Within ML-r²SCAN, Zn2SnSi2 (space group P4/mbm) is found to have an interband ε2 (0.5 eV) of 118.

the strontium zinc aluminum silicide Sr$_{2}$Zn$_{3}$AlSi$_{4}$ (space group #115) was studied in ML-r²SCAN, where its interband ε2 (0.5 eV) equals 18.8.

intermetallic Sr$_{2}$Fe$_{4}$Zn$_{5}$ (space group #69) was studied in ML-r²SCAN, where its interband ε2 (0.5 eV) equals 63.

intermetallic La$_{2}$Sn$_{3}$Zn$_{4}$Al (space group #115) was studied in ML-r²SCAN, where its interband ε2 (0.5 eV) equals 54.

Ho2Zn3AlSi4 (space group P-4m2) was studied in ML-r²SCAN, where its interband ε2 (0.5 eV) equals 54.

Pd2AlSi (space group Fm-3m) was studied in ML-r²SCAN, where its interband ε2 (0.5 eV) equals 15.0.

HfZrZn$_{3}$AgIr$_{2}$Au (space group #99) was studied in ML-r²SCAN, where its interband ε2 (0.5 eV) equals 52.

Within ML-r²SCAN, intermetallic Zr$_{4}$InAlMn$_{2}$ (space group #187) is found to have an interband ε2 (0.5 eV) of 56.

the strontium calcium tin selenide Sr$_{2}$Ca$_{5}$Sn$_{3}$Se$_{2}$ (space group #65) was studied in ML-r²SCAN, where its interband ε2 (0.5 eV) equals 5.0.

Within ML-r²SCAN, BaCaCuGe3 (space group Fmmm) is found to have an interband ε2 (0.5 eV) of 19.7.

intermetallic HfNi$_{4}$Al (space group #216) was studied in ML-r²SCAN, where its interband ε2 (0.5 eV) equals 84.

Ti$_{5}$N$_{4}$O (space group #123) was studied in ML-r²SCAN, where its interband ε2 (0.5 eV) equals 71.

Cu5Zn2Al2 (space group C2/m) was studied in ML-r²SCAN, where its interband ε2 (0.5 eV) equals 63.

Within ML-r²SCAN, intermetallic Ba$_{2}$Cu$_{3}$AuGa$_{4}$ (space group #12) is found to have an interband ε2 (0.5 eV) of 69.

Within ML-r²SCAN, intermetallic Mg$_{3}$Pt$_{2}$In$_{3}$ (space group #189) is found to have an interband ε2 (0.5 eV) of 111.

intermetallic YCdIn (space group #62) was studied in ML-r²SCAN, where its interband ε2 (0.5 eV) equals 45.1.

intermetallic CaHf$_{2}$Au$_{6}$ (space group #191) was studied in ML-r²SCAN, where its interband ε2 (0.5 eV) equals 55.

Within ML-r²SCAN, TaCoGa2 (space group P4/mmm) is found to have an interband ε2 (0.5 eV) of 51.

La$_{12}$Bi$_{6}$AsP$_{2}$Se$_{3}$ (space group #74) was studied in ML-r2SCAN+rVV10, where its interband ε2 (0.5 eV) equals 2.53.

Ga6Co3As3Pd3Ru4 (space group P-42m) was studied in ML-r²SCAN, where its interband ε2 (0.5 eV) equals 41.2.

Within ML-r²SCAN, intermetallic Nb$_{4}$Ag$_{5}$Zn (space group #123) is found to have an interband ε2 (0.5 eV) of 86.

Within ML-r²SCAN, La14ScZn (space group P4/mmm) is found to have an interband ε2 (0.5 eV) of 128.

Within ML-r²SCAN, La$_{8}$As$_{2}$Bi (space group #12) is found to have an interband ε2 (0.5 eV) of 78.

intermetallic Y$_{4}$Ir$_{2}$In$_{5}$ (space group #10) was studied in ML-r²SCAN, where its interband ε2 (0.5 eV) equals 91.

TiTa4 (space group R-3m) was studied in ML-r²SCAN, where its interband ε2 (0.5 eV) equals 116.

YOs2Si2 (space group I4/mmm) was studied in ML-r²SCAN, where its interband ε2 (0.5 eV) equals 44.9.

Within ML-r²SCAN, Sc$_{14}$MnZnIn$_{7}$Sn$_{14}$ (space group #12) is found to have an interband ε2 (0.5 eV) of 68.

Within ML-r²SCAN, intermetallic ScMn$_{10}$FeTc$_{8}$ (space group #123) is found to have an interband ε2 (0.5 eV) of 86.

Within ML-r²SCAN, intermetallic Ba$_{2}$MgZn$_{2}$In$_{3}$ (space group #8) is found to have an interband ε2 (0.5 eV) of 48.

Ni7SnBi2P2 (space group I4/mmm) was studied in ML-r²SCAN, where its interband ε2 (0.5 eV) equals 61.

La$_{3}$Y$_{3}$Fe$_{2}$Ni$_{12}$Ge$_{12}$Pd$_{8}$ (space group #164) was studied in ML-r²SCAN, where its interband ε2 (0.5 eV) equals 71.

Within ML-r²SCAN, WNi2Ru2 (space group C2/m) is found to have an interband ε2 (0.5 eV) of 133.